Formula	Functional	Remark	Hole barrier from the first layer into the second [eV]
junction between GeSn (Sn content 3.125%) and ZnSeTe (Te content 18.75%), strained to GaAs (001)	ML-HSE06 + spin-orbit coupling	this method failed a lab check	1.2